ML estimates for known or invented materials (not calculations)

When N on S's site in Ag2HgGeS4 [Pc] (in the growth that favours it most) is calculated with ML-r²SCAN with HSE06 band edges (remark: further charges may be stable), the defect formation energy E^f for a mid-gap Fermi level is 3.28 eV.